{"formula": "Ba2SrCa6As6", "sg": "#146", "xc": "ML-r2SCAN+rVV10 shifted to the HSE06 gap", "refractive index at 589 nm (across c)": 3.17}
{"formula": "CsNbO3", "sg": "#148", "xc": "ML-r2SCAN+rVV10 shifted to the HSE06 gap", "refractive index at 589 nm (across c)": 2.00}